monoclinic Y2SnF8 [P21, monoclinic]
functional: ML-DD-r2SCANH with spin-orbit coupling
estimated VBM–CBM gap: 7.25 eV

monoclinic MgInAs [P21/m, monoclinic]
functional: ML-HSE06 hybrid DFT
estimated VBM–CBM gap: 0.00 eV

monoclinic Ra2AlTe4 [P21/m, monoclinic]
functional: ML-HSE06 hybrid DFT
estimated VBM–CBM gap: 0.00 eV

TaMoSe2S2 [P2/c]
functional: ML-HSE06 hybrid DFT
estimated VBM–CBM gap: 0.00 eV

orthorhombic Ba3Sr3ZrSb2O11 [Cmcm, orthorhombic]
functional: ML-DD-r2SCANH with spin-orbit coupling
estimated VBM–CBM gap: 3.97 eV

rhombohedral Sc3Zr2Ag [R-3m, rhombohedral]
functional: ML-HSE06 hybrid DFT
estimated VBM–CBM gap: 0.00 eV

monoclinic C2H6CuClS [P21/c, monoclinic]
functional: ML-HSE06 hybrid DFT
estimated VBM–CBM gap: 4.45 eV

CaGd4Fe4O13 [C2/m]
functional: ML-HSE06 hybrid DFT
estimated VBM–CBM gap: 3.50 eV

tetragonal HoCrO4Br [P42nm, tetragonal]
functional: ML-HSE06 hybrid DFT
remark: 4f levels left out
estimated VBM–CBM gap: 1.86 eV

C8H14ClBr3O4 [P-1]
functional: ML-HSE06 hybrid DFT
estimated VBM–CBM gap: 5.05 eV

cubic YIn4S4 [Pa-3, cubic]
functional: ML-HSEsol
estimated VBM–CBM gap: 0.00 eV

CdAlSbSe [Cc]
functional: ML-HSE06 hybrid DFT
estimated VBM–CBM gap: 1.61 eV